## Mg3Rh2Cu2CdSi4 (Pm), (100) surface
ML-r²SCAN results
adsorption energy of H2O by r2SCAN: -0.8 eV

## BeSe4Zn3(100) slab (P-43m)
ML-r²SCAN results
adsorption energy of O by r2SCAN: 1.2 eV